Output of a DFT surrogate for possibly hypothetical materials (not first-principles results):

Sc7CsLu8 (space group Fm-3m) by ML-DFT-r2SCAN → bulk modulus B 42.0 GPa
La3MgGaO7 (space group P63), at 300 K by ML-r²SCAN+rVV10 → lattice thermal conductivity κ_pure of isotopically pure material 3.02 W/mK
amorphous B–Si–O–N (27 at.% B, 18 at.% Si, 11.5 at.% O and 43.4 at.% N) by ML-r²SCAN+rVV10 (remark: a learned potential made the glass) → Young's modulus E 156 GPa
Ra2Sr2P2O (space group I4/mmm) by ML-r²SCAN+rVV10 → effective mass of electrons 0.265 m0
tetragonal PrOCl (001) covered by tetragonal NbP (001) by ML-r²SCAN+rVV10 with HSE06 band edges (remark: this method failed a lab check; 4f levels left out) → n-type SBH 1.59 eV
amorphous FeNiB (atomic ratio Fe:Ni:B = 67:4:29) by ML-DFT-r2SCAN (remark: a learned potential made the glass; the modulus is about 15% above a fully relaxed glass's) → Young's modulus E 199 GPa
Cu2Y2Fe4O11 (space group Cmmm) by ML-DFT-HSE06 → estimated VBM–CBM gap 2.59 eV
amorphous SiC₀.₄₀₈ (2.599 g/cm3) by ML-r²SCAN+rVV10 (remark: a learned potential made the glass) → Young's modulus E 176 GPa
amorphous Si–Sr–Al–O–N (18.2 at.% Si, 11.6 at.% Sr, 11.6 at.% Al, 45.1 at.% O and 13.5 at.% N) by ML-r²SCAN+rVV10 (remark: a learned potential made the glass) → Young's modulus E 94 GPa
La₀.₅Bi₀.₅Al₀.₇₅Sc₀.₂₅O₃/SrHfₓSn₁₋ₓO₃ (x = 0.75) heterojunction on SrTiO₃(001) by an ML model of a dielectric-dependent hybrid + SOC (remark: this method failed a lab check) → valence-band edge of La₀.₅Bi₀.₅Al₀.₇₅Sc₀.₂₅O₃ above that of SrHf₀.₇₅Sn₀.₂₅O₃ 0.86 eV
ordered Cs₀.₂₅K₀.₂₅Rb₀.₅Te (space group P2₁) by ML-DFT-r2SCAN → formation energy per atom -1.01 eV atom⁻¹
tetragonal AlGaAs₂ (112) [zincblende (110)] grown on cubic Rb₂Se (110) by ML-r²SCAN+rVV10 with HSE06 band edges → valence-band edge of AlGaAs₂ above that of Rb₂Se 1.21 eV
Ag₁₁As₁₂O₃₆ (space group C2), neutral point defect v_{O}, at the O-rich extreme by ML-DFT-r2SCAN → defect formation enthalpy ΔHf 0.85 eV
Cu₃O₂S (space group P6̄2m) by ML-DFT-HSE06 → estimated VBM–CBM gap 0.06 eV
amorphous Si62Al17Zr13B8 oxynitride with 16% N by ML-r²SCAN+rVV10 (remark: a learned potential made the glass) → formation energy per atom (E_form) -2.69 eV atom⁻¹
RhAs on Ga2AsSb(001) by ML-DFT-r2SCAN → interfacial energy 0.60 J m⁻²
CsRbMnF6 (space group F-43m), (110) surface, from the bulk band edges by ML-DFT-r2SCAN → ionization potential 8.59 eV
Fm-3m NbN(100) on Fm-3m Cs2PtCl6(110) by ML-r²SCAN+rVV10 with HSE06 band edges (remark: this method failed a lab check) → n-type SBH 0.69 eV
YPt₃Al₂ (space group Cmmm), (110) face by ML-RPBE → H adsorption energy (RPBE) -0.39 eV
RbCuThS3 (space group Cmcm), (010) surface by ML-r²SCAN+rVV10 → ionization potential 2.89 eV
Ba2MgO3 (space group Pnma), (100) surface, from the bulk band edges by ML-DFT-r2SCAN → ionization potential 3.98 eV
BaBiAlO₄ (space group Amm2), T = 300 K by ML-DFT-r2SCAN → lattice thermal conductivity κ_pure of isotopically pure material 2.58 W/mK
Mn5Si (space group P-62m) by ML-DFT-r2SCAN → formation energy per atom -0.10 eV atom⁻¹
Y6Zn2Co (space group P-3m1) by ML-DFT-r2SCAN → free-carrier plasma frequency 2.13 eV
Zn₅P₂O₈(O₂) (space group C222₁) by ML-DFT-r2SCAN → bulk modulus B 97 GPa
Mo4S7O (space group C2221) by ML-DFT-r2SCAN → estimated VBM–CBM gap 0.99 eV
Tl₃GeTe₃ (space group R3̄), (112̄3) face by ML-r²SCAN+rVV10 → surface energy γ 0.28 J m⁻²
Mn₉Al₉Si₃C (space group Pnma) by ML-DFT-r2SCAN → direction-averaged coefficient of linear thermal expansion (CLTE) at 300 K 12.9 ppm/K
Hf₂NbGa (space group Fm3̄m), (331) face by ML-DFT-r2SCAN → workfunction 3.97 eV
amorphous Si30Al29Ni23Mg18 oxynitride with 46% N by ML-r²SCAN+rVV10 (remark: a learned potential made the glass) → formation energy per atom (E_form) -1.96 eV atom⁻¹
Sr₂V₂Ga₂F₁₇ (space group P1̄) by ML-r²SCAN+U → bulk modulus B 45.5 GPa
layered perovskite La₂Ti₂O₇ (space group P2₁), (102) face by an ML model of the study of adsorption in HSE06+D4 (starting from r²SCAN's structures) → energy of adsorption of OH from the D4-corrected HSE06 hybrid functional 1.32 eV